Estimated by a model fitted to DFT

Compound; Symmetry; System; Method; Result
α-alumina; #167; Re_{Al}–Hᵢ complex; surrogate HSE06; binding energy (positive if they attract) (Re_Al(+4) + H_i(+1) → Re_Al–H_i(+5)) -1.71 eV
β-Si3N4; P63/m; Si on N's site next to Zn on Si's site; estimated HSE06; binding energy (positive if they attract) (Si_N(+2) + Zn_Si(0) → Si_N–Zn_Si(+2)) 6.11 eV
4H-silicon carbide; -; Cl_{C}–Coᵢ complex; ML-predicted HSE06; binding energy (positive if they attract) (between neutral defects) 1.37 eV
cubic Y2O3; Ia-3; Al on Y's site next to Be on Y's site; ML-estimated HSE06; binding energy (positive if they attract) (Al_Y(-1) + Be_Y(-2) → Al_Y–Be_Y(-3)) 0.21 eV
zinc-blende CdTe; F-43m; In on Cd's site next to S on Te's site; ML-HSE06; binding energy (positive if they attract) (between neutral defects) 0.08 eV
HfSiO4; I41/amd; C on O's site next to Sb on Si's site; ML-HSE06; binding energy (positive if they attract) (C_O(+2) + Sb_Si(+1) → C_O–Sb_Si(+3)) 0.75 eV
monoclinic zirconia; -; P_{Zr}–Hᵢ complex; surrogate HSE06; binding energy (positive if they attract) (P_Zr(+1) + H_i(-1) → P_Zr–H_i(0)) 2.05 eV
ferroelectric orthorhombic hafnium oxide; -; Y_{Hf}–Naᵢ complex; estimated HSE06; binding energy (positive if they attract) (Fermi level at the conduction band's bottom) 0.14 eV
bixbyite indium oxide; #206; F_{O}–Si_{O} complex; ML-predicted HSE06; binding energy (positive if they attract) (F_O(+1) + Si_O(+6) → F_O–Si_O(+7)) -1.5 eV
monoclinic HZO (HfZrO₄); #7; Li_{Hf}–W_{Hf} complex, ordered mixed crystal; ML-predicted HSE06; binding energy (positive if they attract) (Li_Hf(-1) + W_Hf(+2) → Li_Hf–W_Hf(+1)) 0.74 eV
indium phosphide (InP); -; Naᵢ–Naᵢ complex; ML-predicted HSE06; binding energy (positive if they attract) (Fermi level at mid-gap) -0.31 eV
α-quartz SiO2; P3221; Ag on Si's site next to C on O's site; ML-HSE06; binding energy (positive if they attract) (Ag_Si(-1) + C_O(+2) → Ag_Si–C_O(+1)) 7.93 eV
aluminum nitride (AlN); -; Liᵢ–Niᵢ complex; ML-HSE06; binding energy (positive if they attract) (Li_i(+1) + Ni_i(+1) → Li_i–Ni_i(+2)) -0.4 eV
InGaZnO4; P2/m; Y on In's site next to Zn on Ga's site, an ordered alloy; estimated HSE06; binding energy (positive if they attract) (Fermi level at the conduction band's bottom) 0.02 eV
wurtzite GaN; P63mc; Mg on Ga's site next to Y on Ga's site; surrogate HSE06; binding energy (positive if they attract) (Fermi level at the conduction band's bottom) 0.01 eV
beta-gallium oxide; -; Mg_{Ga}–Clᵢ complex; surrogate HSE06; binding energy (positive if they attract) (Mg_Ga(0) + Cl_i(+1) → Mg_Ga–Cl_i(+1)) 0.73 eV
MgO; Fm-3m; Al on Mg's site next to As on Mg's site; ML-HSE06; binding energy (positive if they attract) (Fermi level at the conduction band's bottom) 1.33 eV
gallium arsenide (GaAs); -; F_{As}–F_{As} complex; ML-predicted HSE06; binding energy (positive if they attract) (F_As(0) + F_As(0) → F_As–F_As(0)) 1.38 eV
alpha-tin monoxide; -; Fe_{Sn}–Hᵢ complex; estimated HSE06; binding energy (positive if they attract) (Fermi level at the conduction band's bottom) 0.31 eV
rhombohedral lanthanum aluminate; -; C_{La}–V_{O} complex; ML-predicted HSE06; binding energy (positive if they attract) (C_La(-1) + v_O(+2) → C_La–v_O(+1)) 1.45 eV
silicon (Si); -; Co_{Si}–Pt_{Si} complex; ML-estimated HSE06; binding energy (positive if they attract) (Co_Si(0) + Pt_Si(0) → Co_Si–Pt_Si(0)) 1.05 eV
zinc oxide (ZnO); -; Hᵢ–Naᵢ complex; ML-predicted HSE06; binding energy (positive if they attract) (H_i(+1) + Na_i(+1) → H_i–Na_i(+2)) -0.33 eV
ceria (CeO2); Fm-3m; Al on Ce's site next to Be on Ce's site; ML-predicted HSE06; binding energy (positive if they attract) (Al_Ce(-1) + Be_Ce(0) → Al_Ce–Be_Ce(-1)) 0.84 eV
h-boron nitride; -; F_{N}–F_{N} complex; ML-estimated HSE06; binding energy (positive if they attract) (between neutral defects) 1.54 eV